Surrogate-model predictions for known or invented materials:

We ran ML-HSE06 on the tantalum self-interstitial in CaTa3GaO9 (space group No. 155) (remark: further charges may be stable) and found that its transition level ε(+/0) measured from the VBM is 2.68 eV.

When zirconium incorporated on the yttrium sublattice in YBiO3 (space group No. 62) is calculated with ML-r²SCAN with HSE06 band edges (remark: further charges may be stable), the transition level ε(+/0) measured from the VBM is 2.92 eV.

When neodymium incorporated on the tellurium sublattice in InSiTe (space group No. 166) is calculated with ML-DD-RSH-CAM (remark: further charges may be stable; 4f levels left out), the transition level ε(+/0) measured from the VBM is 0.36 eV.

When the fluorine self-interstitial in SrSnF6 (space group No. 148) is calculated with ML-r²SCAN with HSE06 band edges (remark: further charges may be stable), the transition level ε(+/0) measured from the VBM is 1.24 eV.

We ran ML-r²SCAN with HSE06 band edges on nitrogen incorporated on the selenium sublattice in Se2TiMnSi2O10 (space group No. 2) (remark: further charges may be stable) and found that its transition level ε(+/0) measured from the VBM is 0.87 eV.

When N on C's site in Th(CN2)2 (space group Fddd) is calculated with ML-HSE06 (remark: further charges may be stable), the transition level ε(+/0) measured from the VBM is 2.37 eV.

We ran ML-r²SCAN with HSE06 band edges on a missing selenium atom in Y3ONSe2 (space group No. 12) (remark: further charges may be stable) and found that its transition level ε(+/0) measured from the VBM is 2.42 eV.

We ran ML-r²SCAN with HSE06 band edges on nitrogen incorporated on the tellurium sublattice in IrSbTe (space group No. 198) (remark: further charges may be stable) and found that its transition level ε(+/0) measured from the VBM is 0.34 eV.

When O on N's site in Zn3WN4 (space group Pmn21) is calculated with ML-HSE06 (remark: further charges may be stable), the transition level ε(+/0) measured from the VBM is 3.25 eV.

We ran ML-HSE06 on chlorine incorporated on the oxygen sublattice in laurionite-type lead iodide hydroxide (remark: further charges may be stable) and found that its transition level ε(+/0) measured from the VBM is 2.69 eV.

We ran ML-HSE06 on Br on O's site in SbBO3 (space group Cc) (remark: further charges may be stable) and found that its transition level ε(+/0) measured from the VBM is 3.31 eV.

We ran ML-HSE06 on bromine incorporated on the sulfur sublattice in iron thiogermanate (space group No. 111) (remark: further charges may be stable) and found that its transition level ε(+/0) measured from the VBM is 1.31 eV.

When scandium incorporated on the magnesium sublattice in BaMg2Bi2 (space group No. 164) is calculated with ML-r²SCAN+rVV10 with HSE06 band edges (remark: further charges may be stable), the transition level ε(+/0) measured from the VBM is 0.98 eV.

When F on Sn's site in CsSr2GdSn12O16 (space group P3) is calculated with ML-HSE06 (remark: further charges may be stable), the transition level ε(+/0) measured from the VBM is 0.77 eV.

When In on Cd's site in CdIn2S4 (space group Fddd) is calculated with ML-DD-RSH-CAM (remark: further charges may be stable), the transition level ε(+/0) measured from the VBM is 2.95 eV.

When Sr on Rb's site in Rb2PtCl6 (space group Fm-3m) is calculated with ML-r²SCAN+rVV10 with HSE06 band edges (remark: further charges may be stable), the transition level ε(+/0) measured from the VBM is 2.15 eV.